Crystal  Symmetry  Functional  Result
K4CuTe8Au3  No. 1  ML-r2SCAN+rVV10  theoretical density 5.91 g cm⁻³
CuSb2As  No. 99  ML-r²SCAN  atomisation energy per atom 2.86 eV atom⁻¹